Formula  Theory  Remark  Average cation coordination
non-crystalline Ta0.78Ca0.11Hf0.11Ox  ML-r2SCAN+rVV10  a learned potential made the glass  5.86
amorphous Al38Si28Fe25B9 oxynitride with 49% N  ML-r2SCAN+rVV10  a learned potential made the glass  4.17
non-crystalline Ti0.51La0.49Ox  ML-r2SCAN+rVV10  a learned potential made the glass  6.44
amorphous Bi80Te20 oxide  ML-r2SCAN+rVV10  a learned potential made the glass  4.99